Neural-network predictions for real and hypothetical materials (not calculations)

Crystal & Space group & Case & Theory & Remark & Result \\
\hline
Cr$_{5}$B$_{3}$(112) (I4/mcm)/Ta$_{4}$N$_{5}$(001) (I4/m) stack & - & - & ML-r2SCAN+rVV10 & this method failed a lab check & work of separation 4.08 J m⁻² \\
Ba4BiP2 & I-42d & - & ML-r2SCAN+rVV10 & - & plasma energy ħω_p 1.46 eV \\
Rb5NdO4 & Pmmn & - & ML-r²SCAN & - & G 9.1 GPa \\
V$_{9}$Nb$_{6}$As$_{10}$ & #38 & - & ML-r²SCAN & without LO-TO splitting & highest Γ-point phonon frequency 336 cm^-1 \\
Sn(100) on KCl(001) (rock salt structure) & - & - & ML-r2SCAN+rVV10 with HSE06 band edges & - & electron barrier height 3.16 eV \\
BaSbAuSi$_{3}$ & #69 & - & ML-r²SCAN & - & plasma energy ħω_p 3.08 eV \\
Ag$_{3}$Ti$_{18}$B$_{3}$Te$_{2}$Se$_{6}$ & #5 & - & ML-r²SCAN & - & ΔE$_{f}$ -0.76 eV per atom \\
YRh5Pd6 & P4/mmm & (100) surface & ML-r²SCAN & - & workfunction 4.46 eV \\